Surrogate-model predictions

When a C atom occupying a B site next to interstitial K in bulk hexagonal BN is calculated with estimated HSE06, the charge-conserving binding energy for C_B(0) + K_i(+1) → C_B–K_i(+1) is 0.3 eV. We ran ML-r2SCAN on the interstitial Ru atom in the 0 charge state in HfO2 (polar orthorhombic) and found that its diffusion barrier is 1.9 eV.